formula  space group  functional  distance to the next conduction band [eV]
K2O  Fm-3m  ML-r2SCAN+rVV10  3.65